Surrogate-model predictions

Formula, Functional, Remark, Work of separation (WoS) [J m⁻²]
CuAl(001)/MoO3(100) interface, ML-predicted r2SCAN+rVV10, this method failed a lab check: work of separation, 1.8
Mo3Ga(111)/SrZnO2(001) interface, ML-predicted r2SCAN+rVV10, this method failed a lab check: work of separation, 2.4
Re(10-11)/VP(10-10) interface, ML-predicted r2SCAN+rVV10, -, 4.2
ZrTe5(010)/Pt2Te3(0001) interface, ML-predicted r2SCAN+rVV10, -, 0.3
Sb2Te2Se(0001)/CaZnF4(112) interface, ML-predicted r2SCAN+rVV10, -, 0.3
VB2(10-11)/WC(10-10) interface, ML-predicted r2SCAN+rVV10, -, 3.8
P6/mmm TaB2(0001) on F-43m BP(111)A, ML-predicted r2SCAN+rVV10, this method failed a lab check: work of separation, 4.6
Pd(100)/InTe(100) interface, ML-predicted r2SCAN+rVV10, -, 2.4
Zr3AlN(021)/TaNi3(001) interface, ML-predicted r2SCAN+rVV10, -, 4.4
LiPd(10-11)/CuAl(10-1) interface, ML-predicted r2SCAN+rVV10, -, 2.7
Mo2C(101)/Cu(110) interface, ML-predicted r2SCAN+rVV10, -, 3.9
V3B2(110)/cubic CdS(110) interface, ML-predicted r2SCAN+rVV10, this method failed a lab check: work of separation, 2.9